AlAuHf(0001) (No. 189) by ML-r2SCAN -> work function 4.02 eV
Hg3Th(211) (No. 221) by ML-r2SCAN -> work function 3.65 eV
Bi4Rh2Mg(0001) (No. 166) by ML-PBEsol -> work function 4.03 eV
Rh2RuFeLa8(210) (No. 10) by ML-r2SCAN -> work function 2.77 eV